Machine-learning estimates, not calculations

With ML-estimated r2SCAN+rVV10, we obtain for hcp Os(101̄1)/cubic CoAl(110) a work of separation of 5.1 J/m². With ML-estimated r2SCAN+rVV10, we obtain for L21 Co₂FeAl(110)/cubic Ni₃Ge(110) a work of separation of 4.3 J/m². Calculations on tetragonal TiAlN₂(110) [rock salt (100)]/trigonal TiSe₂(0001) with ML-estimated r2SCAN+rVV10 yield a work of separation of 1.2 J/m². With ML-estimated r2SCAN+rVV10, we obtain for hexagonal Nb₂AlC(0001)/hexagonal SrAg₅(0001) a work of separation of 3 J/m².